Estimates, from a fitted model

# ML-estimated high-frequency dielectric constant; ML-estimated fundamental gap [eV]; ML-estimated thermal conductivity [W/(m K)]; ML-estimated Debye temperature [K]
Ba1 Mn1 O6 Y2 = 4.68 2.1 1.97 430
Pt₀.₉₈Ir₀.₀₂O₂ = 10.8 1.3 49.5 390
As2 H1 Se4 Tb1 = 8.7 1.6 1.02 200
Fe0.33Cu0.67Cr2S4 = 11.4 0.77 2.70 370
selane = 3.33 4.2 4.19 170
Hf₀.₇₈Y₀.₂₂O₁.₉ = 4.25 5.5 2.20 470
ClAs3 = 8.0 1.6 1.68 190
Bi₀.₉₉Sb₀.₀₁F₃ = 3.56 4.1 1.10 260
Fe₁.₈₂₉₈Nd₀.₀₇₆₂V₀.₀₅₆₆O₃ = 6.1 2.1 6.5 550
Bi0.4Gd0.6PO4 = 3.54 5.1 1.95 390
Yb₂Se₁.₅S₁.₅ = 7.1 1.7 1.83 220
O11 P2 Te2 = 3.13 4.2 8.4 480
BeSe₀.₉S₀.₁ = 5.5 3.9 28.1 460
Dy2ScBr9 = 3.51 4.1 0.83 150
C1 Dy2 O9 Sn2 = 3.58 4.6 2.15 420
monoclinic Fe1 Ge3 Se8 Sn2 (P2₁) = 11.3 1.1 0.71 190
Br5 Cl3 Cs3 Nb1 = 3.12 2.5 0.401 120
Ge3 Mg1 O9 Ta2 = 4.49 3.2 2.16 360
orthorhombic Mg1 Si2 (Pnma) = 13.0 0.9 9.2 460
Ni1 O2 S5 = 4.90 2.1 4.21 250
Co1 Gd4 O1 Te6 = 10.6 0.61 1.00 200
Al₀.₆₄In₀.₁₂₇₄La₀.₀₀₂₆Rh₀.₂₃N = 6.8 2.5 10.2 650
DyZrCl7 = 3.23 4.4 1.22 180
In1 Li1 Mg2 S4 = 4.08 3.9 4.78 320